crystal  symmetry  functional  energy of formation [eV/atom]
Nb3Ba2TlO10  Ia-3d, #230  ML-r2SCANh  -2.89
Ca5HfZn4Cu2Au8  R3m  ML-r²SCAN  -0.55
ZnIrNi14  Amm2, #38  ML-r²SCAN  0.01
CaC2O4·H2O  P21/c  ML-PBEsol  -1.61
SrBa3S4  Cmmm, #65  ML-r2SCAN+rVV10  -2.45
V3SnO9  P4/ncc, #130  ML-r2SCAN+U  -2.23
Co3Fe2Al2Be4Mn  P-62m, #189  ML-r²SCAN  -0.15
GaIn2S4  Fd-3m, #227  ML-r²SCAN  -0.65